{"formula": "WMo14Al", "sg": "P4/mmm", "case": "interchange of one Al atom and one W atom, charge: 0", "xc": "ML-r²SCAN", "site-exchange energy for two neighboring atoms [eV]": -0.09}
{"formula": "NiGe(210) (MnP type) covered by Sb(0001)", "xc": "ML-r²SCAN+rVV10", "remark": "this method failed a lab check", "W_sep [J/m2]": 0.95}
{"formula": "GdFe2SiC", "sg": "C2/m", "xc": "ML-HSE", "estimated bandgap energy [eV]": 0.00}
{"formula": "CaZn2N2", "sg": "P-3m1", "case": "(0001) surface", "xc": "ML-r²SCAN", "surface energy per unit area [J/m2]": 0.98}